Estimates, from a fitted model

For each compound: ML-estimated formation enthalpy per atom [eV/at.]; ML-estimated indentation hardness [GPa]
Ba2Br5C3Cl9Na is -1.26 0.76
CaZrO0.42S2.58 is -2.26 3.81
ZnAs0.4P0.6O5.5H4 is -1.54 2.17
KNSn is -0.22 3.48
In17La2 is -0.29 1.28
NaP5 is -0.21 2.51
KH2C [P2_1/m] is -0.20 1.15
Cl6SiSr is -1.99 1.09
Nb0.25Tb0.75C0.93 is -0.62 11.1
O13Sc2Sn5 is -2.46 10.4
LaO is -3.13 5.0
Ga13Fe3 is -0.17 4.77
Eu0.8Yb0.2F3 is -4.10 3.90
AlCa is -0.30 2.07
GdCoO2.268Si0.7 is -2.61 9.1
Cs3Hg2Cl7 is -1.57 0.476